# Learned estimates of DFT results for possibly hypothetical materials (not first-principles results)

Calculations on Zr5Li2N7 (C2/m, no. 12) with ML-r²SCAN yield a resistivity at 300 K of 81 μΩ cm.